Neural-network predictions for materials that may not exist:

ML-r2SCAN with HSE06 band edges run on YTaF8 (Pnma), Ta vacancy, in the growth that favours it most (remark: further charges may be stable) finished: ΔE_f(q = +1) with the Fermi energy at the VBM = 5.50 eV
ML-r2SCAN with HSE06 band edges run on rhombohedral NaRhO2 (No. 166), Rh_i, Δμ at the growth limit of lowest defect ΔH_f (remark: further charges may be stable) finished: ΔE_f(q = +1) with the Fermi energy at the VBM = 3.68 eV
ML-r2SCAN with HSE06 band edges run on tetragonal InGaP2 (No. 115), Si_In, Δμ at the growth limit of lowest defect ΔH_f (remark: further charges may be stable) finished: ΔE_f(q = +1) with the Fermi energy at the VBM = -0.64 eV
ML-r2SCAN with HSE06 band edges run on monoclinic Ba2SrWO6 (No. 12), Fe_W, Δμ at the growth limit of lowest defect ΔH_f (remark: further charges may be stable) finished: ΔE_f(q = +1) with the Fermi energy at the VBM = 0.67 eV
ML-r2SCAN with HSE06 band edges run on LaSiBO5 (P31), N on O's site, in the growth that favours it most (remark: further charges may be stable) finished: ΔE_f(q = +1) with the Fermi energy at the VBM = 2.24 eV
ML-r2SCAN with HSE06 band edges run on cubic Ga4As3P (No. 215), Ge_As, Δμ at the growth limit of lowest defect ΔH_f (remark: further charges may be stable) finished: ΔE_f(q = +1) with the Fermi energy at the VBM = 1.41 eV
ML-r2SCAN+rVV10 with HSE06 band edges run on orthorhombic AsNF2 (No. 36), F_i, Δμ at the growth limit of lowest defect ΔH_f (remark: further charges may be stable) finished: ΔE_f(q = +1) with the Fermi energy at the VBM = 0.76 eV
ML-r2SCAN with HSE06 band edges run on rhodium(III) oxide(II), vanadium substitutional on Rh, Δμ at the growth limit of lowest defect ΔH_f (remark: further charges may be stable) finished: ΔE_f(q = +1) with the Fermi energy at the VBM = -0.27 eV
ML-r2SCAN+rVV10 with HSE06 band edges run on orthorhombic MgZn2Se3 (No. 44), Co_Mg, Δμ at the growth limit of lowest defect ΔH_f (remark: further charges may be stable) finished: ΔE_f(q = +1) with the Fermi energy at the VBM = -0.02 eV
ML-r2SCAN+rVV10 with HSE06 band edges run on monoclinic SrSn3S4 (No. 6), Gd_Sn, Δμ at the growth limit of lowest defect ΔH_f (remark: further charges may be stable) finished: ΔE_f(q = +1) with the Fermi energy at the VBM = 0.13 eV
ML-r2SCAN with HSE06 band edges run on CaSnO3 (Pnma), interstitial H, in the growth that favours it most (remark: further charges may be stable) finished: ΔE_f(q = +1) with the Fermi energy at the VBM = -1.90 eV
ML-r2SCAN+rVV10 with HSE06 band edges run on tetragonal Ga2GeSe (No. 122), V_Ge, Δμ at the growth limit of lowest defect ΔH_f (remark: further charges may be stable) finished: ΔE_f(q = +1) with the Fermi energy at the VBM = 2.11 eV
ML-r2SCAN+rVV10 with HSE06 band edges run on rhombohedral Cd3In2Se6 (No. 146), Se_In, Δμ at the growth limit of lowest defect ΔH_f (remark: further charges may be stable) finished: ΔE_f(q = +1) with the Fermi energy at the VBM = 0.93 eV
ML-r2SCAN with HSE06 band edges run on CuAlS2 (I-42d), Mo on Cu's site, in the growth that favours it most (remark: further charges may be stable) finished: ΔE_f(q = +1) with the Fermi energy at the VBM = 1.51 eV
ML-r2SCAN+rVV10 with HSE06 band edges run on Li2HoYTe4 (P2/m), Te vacancy, in the growth that favours it most (remark: further charges may be stable) finished: ΔE_f(q = +1) with the Fermi energy at the VBM = 0.75 eV
ML-r2SCAN+rVV10 with HSE06 band edges run on bismuth telluride (Bi2Te3) (R-3m, #166), aluminum atom occupying a bismuth lattice site, in the growth that favours it most (remark: further charges may be stable) finished: ΔE_f(q = +1) with the Fermi energy at the VBM = 0.67 eV